* K2Al(CO3)(HCO3)·2H2O in Pnma, (010) surface, from the bulk band edges: ML-HSE06 hybrid DFT E_vac − E_VBM 6.61 eV
* hexagonal GaSm2Tc3 in P63/mmc, #194: ML-DFT (PBEsol) B_0 151 GPa
* rhombohedral F6HfPd in R-3, #148, (01-12) surface, from the bulk band edges: ML-r2SCAN meta-GGA E_vac − E_VBM 8.45 eV
* monoclinic BaO2·8H2O in C2/c, #15, potassium substituting for barium: ML-DD-RSH-CAM (remark: further charges may be stable) acceptor level (-1/0) above E_v 3.30 eV
* monoclinic C4H8F4O2Te in C2/c, #15, interstitial fluorine: ML-HSE06 hybrid DFT (remark: further charges may be stable) donor level (0/+1) above E_v 1.34 eV
* GaP/GaP0.6875As0.3125 interface (substrate: GaAs(001)): ML-HSE06 + spin-orbit coupling (remark: this method failed a lab check) ΔE_c (GaAs0.3125P0.6875 relative to GaP) 0.16 eV
* Ti3In3Cu2Pd4 in Fm-3m: ML-r2SCAN meta-GGA ρ(300 K) 87 μΩ cm
* Nb3Al on top of ZrO2, interfacial oxygen 4.5 nm⁻²: ML-r2SCAN meta-GGA (remark: a learned potential made the glass; this method failed a lab check) gate electrode EWF 3.94 eV
* cubic Ga3NiO in Pm-3m, #221, (2 2 1) surface: ML-r2SCAN meta-GGA work function Φ 4.39 eV
* monoclinic Mg2Te3Zn in C2/m, #12: ML-r²SCAN+rVV10 (remark: without LO-TO splitting) highest Γ-point phonon frequency 267 1/cm
* triclinic Fe11Mn3Si6Y in P-1, #2: ML-r2SCAN meta-GGA B_0 144 GPa
* β-AlGaO3/β-Al0.75Ga1.25O3 on β-Al0.25Ga1.75O3(010): an ML model of a dielectric-dependent hybrid + spin-orbit coupling (remark: this method failed a lab check) ΔE_v (β-AlGaO3 relative to β-Al0.75Ga1.25O3) -0.03 eV
* tetragonal Ir2La2Nb12O9 in P4/mmm, #123: ML-r2SCAN meta-GGA ρ(300 K) 54 μΩ cm
* tetragonal InMgNb6Tm3Zn9 in P-4, #81, (0 0 1) surface: ML-r2SCAN meta-GGA surface formation energy 1.59 J/m²
* Ga0.5625In0.4375As/Al0.75In0.25As interface (substrate: In0.375Ga0.625As(001)): ML-HSE06 + spin-orbit coupling (remark: this method failed a lab check) ΔE_c (In0.25Al0.75As relative to In0.4375Ga0.5625As) 0.77 eV
* monoclinic SnTe2 in P21/c, #14, (0 0 1) surface: ML-r²SCAN+rVV10 E_vac − E_VBM 5.30 eV